Estimates, from a fitted model

For each compound: ML-estimated ε_∞; ML-estimated atomic volume [Å³]; ML-estimated band gap energy [eV]; ML-estimated bulk modulus K [GPa]; ML-estimated Young's modulus [gigapascals]
CeP₁₂Rh₄ | 20.0, 15.7, 0.35, 160, 230
RbCo₀.₉₆Pt₀.₀₄F₃ | 2.24, 14.3, 4.4, 79, 90
Y₄Al₈Fe₃O₂₁ | 3.51, 10.3, 2.7, 190, 230
In₀.₃Ga₀.₇Sb | 14.8, 30, 0.49, 54, 71
Sr₂Ba(BrO)₂ (I4/mmm, no. 139) | 3.40, 25, 4.8, 46, 59
Zn₃Cd₅SnSe₁₀ | 6.4, 26, 1.7, 46, 49
BrN | 3.75, 28, 3.3, 7.5, 11
CaFe₂Se₄ | 8.9, 23, 0.58, 32, 41
SbF₅ | 2.03, 15.1, 6.4, 14, 34
RuAs₃ | 19.7, 18.1, 0.47, 130, 210
TiCaBr₆ | 4.15, 31, 2.0, 14, 22
GdBi₃O₆ | 5.6, 16.3, 2.8, 74, 90
CsCo(WO4)2 | 3.65, 16.6, 2.6, 45, 65
Eu₃I₂Cl₄ | 3.66, 29, 3.2, 35, 40
Co₀.₇Fe₀.₃O | 5.2, 10.0, 2.5, 160, 150
Si0.85Ge0.15Bi12O20 | 5.7, 15.6, 3.3, 69, 78